A fitted model's guesses for real and hypothetical materials

[ML-r2SCAN] LiMnIn4S8 [Cm]: estimated energy band gap = 0.06 eV